In place of calculations or measurements, all entries below give a machine-learned model's estimate of what the named method would yield. Some random noise has been added.

The ML-hybrid DFT (HSE06) value of the binding energy (isolated defects minus complex) for neutral defects for a pair made of the cobalt interstitial and zirconium-site indium in HZO (#7, chemically ordered alloy) is 4.5 eV.
We report the ML-hybrid DFT (HSE06) association energy (energy released on pairing) for neutral defects for Bi on N's site next to Mg on Ga's site in wurtzite GaN (P63mc) as about 1.3 eV.
Estimated pair binding energy (positive = bound) for neutral defects for Cu on Sn's site next to interstitial Na in alpha-SnO (P4/nmm) (ML-hybrid DFT (HSE06)): 2.2 eV.
With the ML-hybrid DFT (HSE06) functional, the pair binding energy (energy released on pairing) for neutral defects for a Mn atom occupying a Zr lattice site adjacent to a P atom occupying an O lattice site in monoclinic ZrO2 (P2_1/c, No. 14) works out to about 3.6 eV.
The binding energy Eb for neutral defects (positive means attraction) that ML-hybrid DFT (HSE06) assigns to interstitial Li next to interstitial F (Li_{i}–F_{i}) in o-hafnium dioxide (Pca2_1, orthorhombic) is about 3.8 eV.
Turning to the Si_As-Cl_As complex in cubic BAs, the ML-hybrid DFT (HSE06) pair binding energy (positive if bound) for neutral pair from neutral constituents amounts to 1.9 eV.
Applied to the Te_As–Sᵢ complex in cubic BAs, ML-hybrid DFT (HSE06) gives the binding energy of the complex (> 0 is attractive) for neutral defects as about 1.3 eV.
Our ML-hybrid DFT (HSE06) estimate of the pair binding energy for the ruthenium adatom taken up by a vacancy left by a missing W atom in monolayer WSe2 (remark: all defects neutral) is 5.01 eV.
For an As–Pt defect pair (As_{O}–Pt_{i}) in anatase TiO2, the complex binding energy (neutral defects, energy cost of separating the pair) at the ML-hybrid DFT (HSE06) level of theory is about 2.88 eV.
Here the binding energy (positive if they attract) (between neutral defects) for Pd on Si's site next to interstitial Cu in ZrSiO4 (I41/amd) is given by ML-hybrid DFT (HSE06) as 5.78 eV.
Applied to Cd on C's site next to interstitial vanadium in C (Fd-3m), ML-hybrid DFT (HSE06) gives the pair binding energy for neutral defects (energy cost of separating the pair) as about 5.8 eV.
In this work, the E_bind (neutral defects, positive means attraction) for the Ba-Y pair (Ba_{In}–Y_{Ga}) in InGaZnO4 (P2/m, No. 10, atomically ordered alloy) at the ML-hybrid DFT (HSE06) level is 0.5 eV.
With ML-hybrid DFT (HSE06), the Eb for neutral pair from neutral constituents (positive = bound) for the Ti_i–Br_Sb pair in GaSb is 0.91 eV.
ML-hybrid DFT (HSE06) predicts the association energy (neutral pair from neutral constituents, energy released on pairing) for Sb on O's site next to interstitial H in Cu2O (Pn-3m) to be 1.4 eV.
If ML-hybrid DFT (HSE06) is used for a pair made of iron in an interstitial position and chlorine substituting for nitrogen in hexagonal boron nitride, the resulting association energy for neutral pair from neutral constituents (> 0 is attractive) is 2.7 eV.
